Values estimated by a neural network for real and hypothetical materials (not simulated directly):

compound	space group	theory	quasi-static Q<sub>LSPR</sub> (−ε<sub>1</sub>/ε<sub>2</sub>) at 633 nm
Pt<sub>2</sub>SnIn	#139	ML-r2SCAN	0.4